A fitted model's guesses:

We ran ML-r²SCAN on Rb₂Pd₃Se₃Cl₂O₂₀ in P-1 and found that its phonon free energy Fph(50 K) is 76.3 meV/atom.